Estimates from a network trained on simulations for real and hypothetical materials.

Calculations on SrMg2Ti2O7 in Imm2 with ML-HSE06 yield a n of 2.0.

With ML-HSE06, we obtain for Zn2GaTaN4 in Pmn21 a n of 2.4.